Estimated by a model fitted to DFT

{"compound": "argutite (germanium dioxide)", "system": "S-Si pair (S_O–Si_Ge)", "method": "ML-estimated HSE06", "association energy for EF at the CBM (positive = bound) [eV]": -0.14}
{"compound": "SiC (silicon carbide)", "space_group": "F-43m, No. 216", "system": "Hf interstitial migration, 3C, q=+2", "method": "estimated r2SCAN", "migration barrier [eV]": 1.96}
{"compound": "m-hafnium oxide", "system": "Cr-N pair (Cr_i–N_i)", "method": "estimated HSE06", "association energy for EF at the CBM (positive = bound) [eV]": -0.31}
{"compound": "wurtzite gallium nitride", "system": "Cd-Na pair (Cd_Ga–Na_Ga)", "method": "ML-predicted HSE06", "remark": "shallow levels aren't counted", "(2−/3−) thermodynamic transition level below the conduction band edge [eV]": 1.27}
{"compound": "diamond-cubic germanium", "system": "As-Te pair (As_Ge–Te_Ge)", "method": "estimated HSE06", "remark": "shallow levels aren't counted", "(2+/+) thermodynamic transition level below the conduction band edge [eV]": 0.54}
{"compound": "sapphire (alumina)", "system": "Sn-F pair (Sn_Al–F_i)", "method": "estimated HSE06", "association energy for (Sn_Al–F_i) (q = -2) from Sn_Al (q = -1) + F_i (q = -1) (positive = bound) [eV]": 0.16}
{"compound": "baddeleyite (zirconia)", "system": "Zn-H pair (Zn_Zr–H_i)", "method": "ML-estimated HSE06", "association energy for (Zn_Zr–H_i) (q = -1) from Zn_Zr (q = -2) + H_i (q = +1) (positive = bound) [eV]": 1.08}
{"compound": "bixbyite indium oxide", "space_group": "Ia-3, No. 206", "system": "Sr-vacancy pair (Sr_In–V_In)", "method": "ML-predicted HSE06", "association energy for (Sr_In–V_In) (q = -1) from Sr_In (q = -1) + V_In (q = 0) (positive = bound) [eV]": 0.91}